In place of calculations or measurements, all entries below give a machine-learned model's estimate of what the named method would yield. Some random noise has been added.

[ML-HSE06] The vacancy-dopant cluster binding energy (amount by which the neutral cluster lies below all its isolated neutral parts) for a vacant site bordered by two Be and two As in substitutional positions in germanium is 4.6 eV.
For a single BiN3V defect in Si (remark: all defects neutral), we find the ML-HSE06 total binding energy to be 9.60 eV.
System: Ge (Fd-3m) with the Nb interstitial sitting right next to a substitutional C atom; functional: ML-HSE06; complex binding energy (sum of the two neutral formation energies minus that of the neutral pair): about 1.18 eV.
The ML-HSE06 number for the neutral-pair binding energy (positive when the pair is more stable than its separate neutral parts) of the 1NN complex of Ba at a site normally held by Si with a vacant Si site in SiGe (F-43m) is 2.9 eV.
Entry for the defect in silicon made by adding the Ag_i defect to a single AsV defect (remark: all defects neutral): ML-HSE06 interstitial-to-cluster binding energy = about 4.3 eV.
Entry for Ba occupying one Si site next to Be on the Ge sublattice in SiGe (F-43m): ML-HSE06 binding energy (energy released when two neutral defects form a neutral pair) = 1.8 eV.
For a complex of Na occupying one Ge site and interstitial Mn at nearest-neighbour separation in Ge (Fd-3m), the binding energy (energy released when two neutral defects form a neutral pair) expected from ML-HSE06 is 2.28 eV.
System: Si with interstitial vanadium sitting right next to substitutional Ge on the Si site; functional: ML-HSE06; neutral-pair binding energy (positive when the pair is more stable than its separate neutral parts): 0.1 eV.
Checked the ML-HSE06 sequential binding energy (energy with which the preformed neutral cluster holds one further neutral interstitial) for silicon containing an extra Pt atom between lattice sites attached to a monovacancy with four Mg substituted in its first shell and got 2.7 eV.
The pair binding energy (neutral charge states, negative if unbound) for Pt at a site normally held by Si and In occupying one Si site in adjacent positions in the SiGe lattice, according to ML-HSE06, is about 0.38 eV.
The short answer is that the ML-HSE06 stepwise interstitial binding energy for one Mo atom in an interstitial position bound to a vacant site bordered by one S in substitutional positions in Ge (Fd-3m) (remark: all defects neutral) is 3.08 eV.
For reference, the ML-HSE06 binding energy of the added interstitial for Si containing the Cl_i defect attached to a vacancy whose nearest neighbours include one Ga (remark: all defects neutral) is 4.3 eV.
